Properties predicted by machine learning for known or invented materials:

When Ba2CaFe9 intermetallic (R-3m, #166) is calculated with ML-r2SCAN, the interband contribution to ε2 at 5 eV is 4.85.
We ran ML-r2SCAN on VMn2Co intermetallic (P4/mmm, #123) and found that its interband contribution to ε2 at 5 eV is 8.5.
When In8Ga3Sn2 intermetallic (Cmmm, #65) is calculated with ML-r2SCAN, the interband contribution to ε2 at 5 eV is 1.68.
We ran ML-r²SCAN+rVV10 on Sr2LaGaO (P4/mmm) and found that its interband contribution to ε2 at 5 eV is 4.55.
We ran ML-r2SCAN on Sc2Ru4GaGe3 (P-4m2) and found that its interband contribution to ε2 at 5 eV is 7.93.
We ran ML-r2SCAN on URh3Si (uranium rhodium silicide) (Pm-3m, #221) and found that its interband contribution to ε2 at 5 eV is 11.2.
We ran ML-r2SCAN on CaMg4Sn15 intermetallic (P4/mmm, #123) and found that its interband contribution to ε2 at 5 eV is 2.39.
We ran ML-r2SCAN on BaInPt2Sn intermetallic (Cm, #8) and found that its interband contribution to ε2 at 5 eV is 5.84.
When Lu2Al3SiNi6Pd2 (P-62m, #189) is calculated with ML-r2SCAN, the interband contribution to ε2 at 5 eV is 6.89.
When Ca4Al32Co9Te9 (calcium aluminum cobalt telluride) (Immm, #71) is calculated with ML-r2SCAN, the interband contribution to ε2 at 5 eV is 9.4.
When Ti3Ta4Sn2 intermetallic (P-62m, #189) is calculated with ML-r2SCAN, the interband contribution to ε2 at 5 eV is 11.0.
We ran ML-r2SCAN on Pd5Cu2 intermetallic (C2/c, #15) and found that its interband contribution to ε2 at 5 eV is 5.55.
We ran ML-r2SCAN on Ba4Zn3Ge (barium zinc germanide) (Immm, #71) and found that its interband contribution to ε2 at 5 eV is 4.03.
When Sc6Al6Co5Ir2Pd5 (P3m1, #156) is calculated with ML-r2SCAN, the interband contribution to ε2 at 5 eV is 9.2.
When Pt9Ga2Sb (platinum gallium antimonide) (P4/mmm, #123) is calculated with ML-r2SCAN, the interband contribution to ε2 at 5 eV is 7.85.
When Hf2Al3V13Fe3Ir (P2/m, #10) is calculated with ML-r2SCAN, the interband contribution to ε2 at 5 eV is 9.4.
We ran ML-r2SCAN on Gd6Hg3Cl5 (gadolinium mercury chloride) (C2/m, #12) and found that its interband contribution to ε2 at 5 eV is 3.97.
When TaAl16Zn7Ga7Ir3 (I4, #79) is calculated with ML-r2SCAN, the interband contribution to ε2 at 5 eV is 7.64.
We ran ML-r2SCAN on Ba6Ca12ZnIr3Au2 (Pmm2, #25) and found that its interband contribution to ε2 at 5 eV is 2.80.
When MgAlB (magnesium aluminum boride) (C2/m, #12) is calculated with ML-r2SCAN, the interband contribution to ε2 at 5 eV is 4.47.
We ran ML-r2SCAN on Lu2RhZn3Al4 intermetallic (P-4m2, #115) and found that its interband contribution to ε2 at 5 eV is 8.02.
When Sr2CaOs2Pt7 intermetallic (R-3m, #166) is calculated with ML-r2SCAN, the interband contribution to ε2 at 5 eV is 5.59.
We ran ML-r2SCAN on CaAg6Sn6 intermetallic (Immm, #71) and found that its interband contribution to ε2 at 5 eV is 3.94.
We ran ML-r2SCAN on Sr2Pd4Sn3Ge (strontium palladium tin germanide) (P-4m2, #115) and found that its interband contribution to ε2 at 5 eV is 6.40.